Values estimated by a neural network for known or invented materials:

ML-HSE06+D3 run on PtOsAs₈Ba₂₄ [R3m] finished: heat of formation = -0.76 eV/atom
ML-r²SCAN run on PdHfZn₂ [R-3m] finished: heat of formation = -0.42 eV/atom
ML-r2SCAN+rVV10 run on Sc₃CMg [Pm-3m] finished: heat of formation = -0.39 eV/atom
ML-r2SCAN+rVV10 run on CsKGeBr₄ [I-42m] finished: heat of formation = -1.40 eV/atom
ML-HSE run on RbBiO2 [C2/c] finished: heat of formation = -1.29 eV/atom
ML-r2SCAN+rVV10 run on MnSbSiO₈ [C222₁] finished: heat of formation = -1.73 eV/atom
ML-GGA-PBEsol run on Ca₄Au₃Ba [P4/mmm] finished: heat of formation = -0.57 eV/atom
ML-r²SCAN run on LuThGe2 [Cmcm] finished: heat of formation = -0.83 eV/atom
ML-r2SCAN+rVV10 run on ZnHf₄Se₈ [Pmma] finished: heat of formation = -1.37 eV/atom
ML-HSE06+D3 run on RuSeS [P213] finished: heat of formation = -0.68 eV/atom
ML-r²SCAN run on Ru₂Rh₅Ge [Pbam] finished: heat of formation = -0.10 eV/atom
ML-r²SCAN run on Na₂MgGeS₄ [I-4] finished: heat of formation = -1.16 eV/atom
ML-r2SCAN+rVV10 run on Nd2Ti3O8Br2 [Pbcn] finished: heat of formation = -3.31 eV/atom
ML-r²SCAN run on La₂Mg₂Ti₃Be₃Ru [Cm] finished: heat of formation = -0.09 eV/atom
ML-HSE run on Ba3Nb2O8 [R-3] finished: heat of formation = -2.99 eV/atom
ML-r2SCAN+rVV10 run on CsBe₄As₃ [P4/mmm] finished: heat of formation = -0.35 eV/atom
ML-r²SCAN run on EuPdBi [C2/m] finished: heat of formation = -0.86 eV/atom
ML-r2SCAN+rVV10 run on Sm₂Se₂S [P-1] finished: heat of formation = -2.25 eV/atom
ML-r²SCAN run on La₈Cu₃C₂N₃ [P2₁/m] finished: heat of formation = -0.65 eV/atom
ML-r²SCAN run on Bi₃TaO₇ [P-1] finished: heat of formation = -1.92 eV/atom
ML-r²SCAN run on Ag₄PbP₁₂ [P2₁/c] finished: heat of formation = -0.04 eV/atom
ML-r²SCAN run on Sc₃Ti₃CoCu₂C₃ [Imma] finished: heat of formation = -0.52 eV/atom
ML-r²SCAN run on Cs3Bi7Se12 [Cm] finished: heat of formation = -0.70 eV/atom
ML-r²SCAN run on MoCoNi₆ [Amm2] finished: heat of formation = 0.03 eV/atom